Surrogate-model predictions

Formula	Space group	System	Method	Migration barrier [eV]
4H-silicon carbide	P6$_{3}$mc	Fe$_{\mathrm{i}}$ diffusion, singly positive	ML-predicted r²SCAN	2.23
ZrO2	P21/c	N migration by the interstitial mechanism, monoclinic, charge -1	ML-estimated r²SCAN	1.95